Thanks — so CeTl₅Co₂P₁₂O₂₄ has an ML-estimated modulus of compression of 29 GPa, right?

# room-temperature ML-estimated highest phonon frequency for Cu₂Be₃Te₂Se₃
value = '480 cm-1'

Does anyone have the ML-estimated band gap of Ir₀.₅₃₆In₀.₁₃₄S₂ handy?
It's 1.56 eV.

Working with monoclinic PdSe₁.₆Te₀.₄ (C2/c, #15)? Remember its ML-estimated band gap is 0.49 electronvolts.